formula, space group, method, valence spin splitting coefficient α [eV Å]
C2F3ClOS, Pnma, ML-r²SCAN + spin-orbit coupling, 0.0000